formula & space group & case & method & remark & result \\
\hline
In$_x$Ga$_{1-x}$As (x = 0.6875)–InAs$_{1-x}$P$_x$ (x = 0.6875) heterointerface, strained to InP (001) & - & - & ML-HSE06 + SOC & this method failed a lab check & conduction-band edge of InAs$_{0.3125}$P$_{0.6875}$ above that of In$_{0.6875}$Ga$_{0.3125}$As 0.3 eV \\
In$_{0.8125}$Al$_{0.125}$Ga$_{0.0625}$As–Al$_{0.875}$Ga$_{0.125}$As$_{0.0625}$Sb$_{0.9375}$ heterointerface, strained to GaSb (001) & - & - & ML-HSE06 + SOC & this method failed a lab check & valence-band edge of In$_{0.8125}$Al$_{0.125}$Ga$_{0.0625}$As above that of Al$_{0.875}$Ga$_{0.125}$As$_{0.0625}$Sb$_{0.9375}$ -0.2 eV \\
In$_{0.1875}$Al$_{0.625}$Ga$_{0.1875}$As–InAs heterointerface, strained to GaAs (001) & - & - & ML-HSE06 + SOC & this method failed a lab check & valence-band edge of In$_{0.1875}$Al$_{0.625}$Ga$_{0.1875}$As above that of InAs -0.6 eV \\
amorphous Si77Ta14Al9 oxynitride with 27% N & - & - & ML-r2SCAN meta-GGA & a learned potential made the glass & formation energy -2.3 eV per atom \\
orthorhombic Nb8 Te1 & #35 & - & ML-r2SCAN meta-GGA & - & resistivity ρ at 300 K 73 micro-ohm cm \\
NaSi2As3 & Cmc21 & - & ML-DFT-LDA & - & incompressibility 54 GPa \\
tetragonal H5 Mg2 Mn2 & #82 & - & ML-r2SCAN+U & - & heat of formation -0.1 eV per atom \\
orthorhombic Al2 B1 O8 Re1 & #65 & - & ML-r2SCAN+U & - & incompressibility 235 GPa \\
cubic aluminum arsenide & #216 & aluminum interstitial migration, ion charge: 3, path: the easiest & ML-r2SCAN+rVV10 on a learned potential's paths & - & diffusion barrier 1.2 eV \\
rhombohedral Lu1 O6 Rh1 Sr3 & #167 & - & ML-r2SCAN meta-GGA & - & lattice contribution to the thermal conductivity at 300 K (directional average, single isotope per element, r2SCAN + BTE) 6 W m⁻¹ K⁻¹ \\
hexagonal Ga1 Mo1 O4 & #194 & gallium interstitial migration, ion charge: 2, path: the easiest & ML-r2SCAN on a learned potential's paths & - & diffusion barrier 0.7 eV \\
orthorhombic Ag2 Rb1 S4 Ta1 & #40 & - & ML-r2SCAN+rVV10 & - & G-modulus 8 GPa \\
monoclinic B5 Cr2 O16 Sc1 Si2 & #11 & - & ML-r2SCAN meta-GGA & - & incompressibility 209 GPa \\
amorphous Fe$_{62}$Co$_{20}$B$_{18}$ & - & - & ML-r2SCAN meta-GGA & a learned potential made the glass & formation energy 0.0 eV per atom \\
Sc3Os & Pnma & (100) surface & ML-r2SCAN meta-GGA & - & electron work function 2.9 eV \\
tetragonal Ru7 W8 & #136 & (110) slab & ML-r2SCAN meta-GGA & - & surface formation energy 3.1 J/m² \\
tetragonal Ga1 O32 P8 Sc7 & #121 & - & ML-G0W0 with spin-orbit coupling & - & estimated electronic band gap 7.4 eV \\
MgCo3Hg2Te6 & P4/mmm & (102) surface & ML-RPBE & - & oxygen adsorption energy calculated with the RPBE functional 0.9 eV \\
hexagonal Au1 C2 Er2 Sn1 Ti2 & #187 & - & ML-DFT (PBEsol) & 4f levels left out & estimated electronic band gap 0.0 eV \\
crystalline V3Ru on amorphous HfSiO4 & - & - & ML-r2SCAN meta-GGA & a learned potential made the glass & unrelaxed work of separation 2.3 J/m² \\
monoclinic Ba1 Y7 & #6 & - & ML-r2SCAN meta-GGA & - & heat of formation 0.1 eV per atom \\
tetragonal zirconium germanate & #88 & Sb$_{\mathrm{Ge}}$ defect, at the chemical potential limit most favorable to the defect & ML-r2SCAN with HSE06 band edges & further charges may be stable & midgap formation energy 0.4 eV \\
Ba in Cu at 450 K & - & - & ML-r2SCAN meta-GGA & - & free energy change per solute atom on segregation from the bulk to grain boundaries -2.3 eV \\
triclinic C$_{22}$H$_{22}$O$_4$ & #2 & - & ML-HSE06 hybrid DFT & - & estimated electronic band gap 3.5 eV \\